Estimates, from a fitted model

For each compound: ML-estimated average volume per atom [Å³]; ML-estimated highest phonon frequency [cm⁻¹]
Zr5Ru3 18.80, 240
orthorhombic BaAu2ZnO5 (Pnma, orthorhombic) 14.82, 650
AgAsSe 23.9, 270
C2ClO 16.34, 2000
Ca5Te3S6O7 19.39, 680
CaPd 21.8, 160
In3S3Ca 25.3, 300
YbGe2 20.8, 220
CaPdNbN 15.97, 680
V13H3F5O 10.54, 990
NaAl13 18.07, 340
Lu2CoBe6 12.34, 620
orthorhombic NdTmSe3 (Pnma, orthorhombic) 25.6, 210
CsTbAs4O12 15.65, 980
SrCaBi5H2ClO10 16.08, 1500
FeCu0.8Ag0.2O2 11.55, 680
InCdAsO5 13.36, 910
Se0.4Te1.6Pd 23.1, 190
Sb2Ba4Br10O 33.3, 370
CuPSe6 26.2, 440
Rb7Ag6F19 17.02, 470
SrHgSb2O7 13.38, 800
K5AlSe4 31.8, 350
Yb4P6Ni7 13.92, 410